Surrogate-model predictions

With ML-estimated r2SCAN+rVV10, we obtain for a P63/mmc Cr2AlC(0001)/I4/mmm Na2HgO2(001) junction (remark: this method failed a lab check: work of separation) a work of separation of 0.64 J m⁻². With ML-estimated r2SCAN+rVV10, we obtain for an I4/mcm Hf2Si(101)/I-4 Zr3Te(110) junction a work of separation of 3.61 J m⁻².